Machine-learning estimates, not calculations

At the ML-predicted r2SCAN+rVV10 level, CoAl(110) on CdF2(111) (fluorite structure) (remark: this method failed a lab check: a work of adhesion's change between two substrates) shows a separation work of 1.06 J/m^2. According to ML-predicted r2SCAN+rVV10, a CoAl(110)/La2SiO5(100) stack (remark: this method failed a lab check: a work of adhesion's change between two substrates) has a separation work of 1.05 J/m^2. At the ML-predicted r2SCAN+rVV10 level, Ti3Se4(10-10)/RuAl(111) shows an ideal work of separation (W_sep) of 3.33 J/m^2. According to ML-predicted r2SCAN+rVV10, Fd-3m Ge(110) on I4/mcm TlInSe2(211) has an ideal work of separation (W_sep) of 0.79 J/m^2.